Properties predicted by machine learning (not calculations):

ML-r2SCAN gives the (010) facet of Sr2Cu2In [Cmmm, orthorhombic] a specific surface energy of 0.65 J m-2.